# ML estimates for known or invented materials (not first-principles results)

Ti3Ir3Al2 (R3m), (01-18) surface by ML-r²SCAN => adsorption energy of OH by r2SCAN -2.01 eV
CoGeS3 (I41/amd), (001) surface by ML-r²SCAN => adsorption energy of F by r2SCAN 0.73 eV
CuAs (No. 194), (10$\bar{1}$1) surface plane by ML-r²SCAN => adsorption energy of COOH by r2SCAN -0.34 eV
LuAgS2 (I41/amd), (112) surface by ML-RPBE => adsorption energy of H by RPBE 0.81 eV
V4C3 (C2/m), (131) surface by ML-RPBE => adsorption energy of CO by RPBE -1.85 eV
TlIrAs2 (Pmn21), (011) surface by ML-RPBE => adsorption energy of O by RPBE 0.86 eV
ZrB (R-3m), (0001) surface by ML-RPBE => adsorption energy of N by RPBE -2.44 eV
LaAu$_{2}$ (No. 139), (110) surface plane by an ML model of the study of adsorption in HSE06+D4 (starting from r²SCAN's structures) => adsorption energy of S by HSE06+D4 -1.62 eV
CuCr$_{7}$O$_{16}$ (No. 10), (201) surface plane by an ML model of the study of adsorption in HSE06+D4 (starting from r²SCAN's structures) => adsorption energy of NH3 by HSE06+D4 -1.56 eV
ScPtAu (P-62m), (11-21) surface by an ML model of the study of adsorption in HSE06 (starting from r²SCAN's structures) => adsorption energy of O by HSE06 -0.84 eV
Li$_{7}$YMgSn$_{3}$Au$_{2}$ (No. 129), (101) surface plane by an ML model of the study of adsorption in HSE06 (starting from r²SCAN's structures) => adsorption energy of H by HSE06 -0.45 eV
ZrRh$_{4}$As$_{2}$ (No. 136), (201) surface plane by ML-r²SCAN => adsorption energy of CO by r2SCAN -2.24 eV
Co2SnGe (P21/c), (001) surface by ML-RPBE => adsorption energy of H by RPBE -0.36 eV
InNbS2 (P-6m2), (10-10) surface by an ML model of the study of adsorption in HSE06 (starting from r²SCAN+rVV10's structures) => adsorption energy of H by HSE06 -0.53 eV
Fe6Rh2Pt (P-3m1), (10-11) surface by ML-BEEF-vdW, on RPBE's structures => adsorption energy of O by BEEF-vdW -0.66 eV
InAl$_{2}$P$_{3}$ (No. 44), (100) surface plane by an ML model of the study of adsorption in HSE06+D4 (starting from r²SCAN's structures) => adsorption energy of O by HSE06+D4 0.20 eV
SrY$_{4}$CeNb$_{6}$O$_{24}$ (No. 2), (010) surface plane by ML-RPBE => adsorption energy of H by RPBE -0.57 eV
Si$_{5}$Pt$_{2}$O$_{12}$ (No. 12), (001) surface plane by ML-RPBE => adsorption energy of Cl by RPBE 0.48 eV
Nb$_{6}$In$_{2}$B$_{3}$P (No. 166), (0001) surface plane by ML-r²SCAN => adsorption energy of N by r2SCAN -2.09 eV
Sc4RuAl3 (Im-3m), (321) surface by ML-RPBE => adsorption energy of O by RPBE -2.79 eV
V$_{2}$NiAu (No. 123), (113) surface plane by an ML model of the study of adsorption in HSE06+D4 (starting from r²SCAN's structures) => adsorption energy of H by HSE06+D4 -1.04 eV
K$_{2}$BaAu$_{4}$ (No. 166), (10$\bar{1}$4) surface plane by ML-RPBE => adsorption energy of H by RPBE 0.22 eV
RbTi$_{4}$TaO$_{2}$N$_{4}$ (No. 194), (11$\bar{2}$8) surface plane by ML-RPBE => adsorption energy of O by RPBE -2.03 eV
SnTi$_{4}$Te$_{8}$ (No. 166), (10$\bar{1}$7) surface plane by ML-RPBE => adsorption energy of H by RPBE 0.37 eV